Surrogate-model predictions

## CaPdF6(01-12) (R-3)/Ba3MgNb2O9(0001) (P-3m1) junction
ML-r2SCAN+rVV10 results
work of interfacial separation: 0.9 J m-2